Machine-learning estimates, not calculations

[ML-r²SCAN+rVV10] I4/m Ti4O5(101) on P-6m2 ZrTe(11-20): separation work = 2.21 J m-2
[ML-r²SCAN+rVV10] tetragonal NbPd3(101)/tetragonal Ba3SiO5(112) (remark: this method failed a lab check: work of separation): separation work = 0.67 J m-2
[ML-r²SCAN+rVV10] Im-3m Na(110) on Pm-3m TaIr3(111): separation work = 1.63 J m-2
[ML-r²SCAN+rVV10] cubic InP(100)/half-Heusler VFeSb(110): separation work = 2.58 J m-2
[ML-r²SCAN+rVV10] I4/mmm Hf3Te2(001) on I4/m Zr5Te4(110): separation work = 0.58 J m-2
[ML-r²SCAN+rVV10] Pm-3n Nb3Sn(110) on R-3c Ga2O3(01-12) (remark: this method failed a lab check: work of separation): separation work = 3.29 J m-2
[ML-r²SCAN+rVV10] hexagonal CuAlO2(10-10)/tetragonal BaTiO3(100): separation work = 1.03 J m-2
[ML-r²SCAN+rVV10] cubic NbC(100)/cubic InSb(100) (remark: this method failed a lab check: work of separation): separation work = 1 J m-2